Machine-learning estimates, not calculations

[ML-predicted r²SCAN+rVV10] orthorhombic ScGe(010)/MAX-phase Ti2AlN(0001) junction: work of separation = 3.08 J/m²
[ML-predicted r²SCAN+rVV10] B2 TbMg(111)/CsCl-type TmTl(111) junction: work of separation = 2.92 J/m²
[ML-predicted r²SCAN+rVV10] antifluorite Rh2P(100)/rhombohedral Bi3Se4(0001) junction: work of separation = 2.45 J/m²
[ML-predicted r²SCAN+rVV10] trigonal PtSe2(0001)/cubic BeS(100) junction (remark: this method failed a lab check: work of separation): work of separation = 0.37 J/m²
[ML-predicted r²SCAN+rVV10] R-3m Pt2Te3(0001) on Pnnm Bi2O2S(021) (remark: this method failed a lab check: work of separation): work of separation = 0.32 J/m²
[ML-predicted r²SCAN+rVV10] cubic ScPt(110)/rhombohedral KDyS2(10-14) junction (remark: this method failed a lab check: work of separation): work of separation = 1.03 J/m²
[ML-predicted r²SCAN+rVV10] Fd-3m HfMo2(100) on Fm-3m TbAs(100): work of separation = 2.56 J/m²
[ML-predicted r²SCAN+rVV10] α-CdP2(010)/triclinic In4Sn3O12(001) junction: work of separation = 0.94 J/m²
[ML-predicted r²SCAN+rVV10] Ni(111) in contact with Si-ended V3Si(111) (remark: this method has passed no lab check, and failed one on pairs that react): work of separation = 4.38 J/m²
[ML-predicted r²SCAN+rVV10] cubic ScF3(110)/tetragonal AlInP2(100) [zincblende (110)] junction: work of separation = 1.41 J/m²
[ML-predicted r²SCAN+rVV10] Re(0001) in contact with WB(112) (remark: this method has passed no lab check, and failed one on pairs that react): work of separation = 4.99 J/m²
[ML-predicted r²SCAN+rVV10] Fm-3m KI(110) on F-43m TiPtGe(110): work of separation = 0.77 J/m²
[ML-predicted r²SCAN+rVV10] hexagonal TaB2(10-12)/orthorhombic NiSi(111) junction: work of separation = 4.04 J/m²
[ML-predicted r²SCAN+rVV10] NiAl(110) in contact with AlF3(10−10) (remark: this method failed a lab check: a work of adhesion's change between two substrates): work of separation = 0.26 J/m²
[ML-predicted r²SCAN+rVV10] orthorhombic V6Si5(110)/cubic RuAl(111) junction: work of separation = 5.65 J/m²
[ML-predicted r²SCAN+rVV10] Heusler Co2FeSi(110)/rhombohedral CuAlO2(01-12) junction (remark: this method failed a lab check: work of separation): work of separation = 1.43 J/m²
[ML-predicted r²SCAN+rVV10] V(110) in contact with NiSi(111) (remark: this method has passed no lab check, and failed one on pairs that react): work of separation = 4.56 J/m²
[ML-predicted r²SCAN+rVV10] CsCl-type ThTe(110)/orthorhombic NbB(001) junction: work of separation = 2.65 J/m²
[ML-predicted r²SCAN+rVV10] P6/mmm ScB2(11-20) on P63/mmc Tb(10-11): work of separation = 3.09 J/m²
[ML-predicted r²SCAN+rVV10] β-W(100)/CrB-type TaB(010) junction: work of separation = 6.54 J/m²
[ML-predicted r²SCAN+rVV10] P213 CoSi(100) on Cmc21 WP2(021): work of separation = 2.09 J/m²
[ML-predicted r²SCAN+rVV10] orthorhombic IrSi(101)/pyrite-type CuS2(100) junction: work of separation = 1.34 J/m²
[ML-predicted r²SCAN+rVV10] trigonal TiSe2(0001)/hexagonal Zr(10-10) junction: work of separation = 2.41 J/m²
[ML-predicted r²SCAN+rVV10] Cmcm CrB(021) on Pm-3m ZrRu(110): work of separation = 5.66 J/m²